compound & symmetry & case & theory & remark & result \\
\hline
Mn & Fm$\bar{3}$m & dilute-limit Mg incorporation & ML-r2SCAN meta-GGA & - & E$_{sol}$ relative to the pure solute element 0.4 eV \\
NH4In4IBr4 & Cm & (110) surface, from the bulk band edges & ML-r2SCAN meta-GGA & - & valence band maximum below the vacuum level 5.5 eV \\
orthorhombic Cu$_3$Sn(100) on a rhombohedral KLaO$_2$(10$\bar{1}$4) substrate & - & - & ML-r2SCAN+rVV10 with HSE06 band edges & this method failed a lab check & n-type Schottky barrier height 2.6 eV \\
NiAs/ZnO(000$\bar{1}$) & - & - & ML-r2SCAN meta-GGA & - & interface energy per unit area 1.3 J/m^2 \\
Sr3Zn2Sb4 & P-1 & - & ML-r2SCAN+rVV10 & - & predicted band gap E$_g$ 0.0 eV \\
TlCdAlF6 & Imma & - & ML-r2SCAN meta-GGA & without LO-TO splitting & highest optical phonon frequency at Γ 629 cm^-1 \\
PtSn$_4$/ZnO(0001) & - & - & ML-r2SCAN with HSE06 band edges & this method failed a lab check & n-type Schottky barrier height -0.1 eV \\
La2Ir4SnP3 & P-4m2 & - & ML-r2SCAN meta-GGA & - & elastic shear modulus 67 GPa \\
(10$\bar{1}$0) GaTa$_2$F$_3$ surface & P6$_3$/mmc & - & ML-r2SCAN meta-GGA & - & E$_{vac}$ − E$_F$ 4.0 eV \\
RbCeHgO$_3$ & Amm2 & - & ML-r2SCAN meta-GGA & - & intraband plasma frequency 1.1 eV \\
PtGe$_2$/InGaP$_2$(110) & - & - & ML-r2SCAN meta-GGA & - & interface energy per unit area 0.6 J/m^2 \\
cubic ZrN(100) on a tetragonal CuGaSe$_2$(110) substrate & - & - & ML-r2SCAN+rVV10 with HSE06 band edges & this method failed a lab check & n-type Schottky barrier height 0.6 eV \\
AlGaN (Al content 18.75%)/CdZnO (Cd content 6.25%) on a (10$\bar{1}$0) Al$_{0.1875}$Ga$_{0.8125}$N substrate & - & - & ML-HSE06 + spin-orbit coupling & this method failed a lab check & conduction-band offset (Cd$_{0.0625}$Zn$_{0.9375}$O minus Al$_{0.1875}$Ga$_{0.8125}$N) -0.7 eV \\
Li$_{60}$Ta$_{11}$AsO$_{60}$ & C2/m & - & ML-r2SCANh & - & predicted band gap E$_g$ 5.1 eV \\
Cs2Pt3Se3S & P63 & - & ML-r2SCAN+rVV10 & - & electron band mass 1.1 mₑ \\
(110) BaNp(PO$_4$)$_2$ surface & C2/c & from the bulk band edges & ML-r2SCAN+U & - & valence band maximum below the vacuum level 6.2 eV \\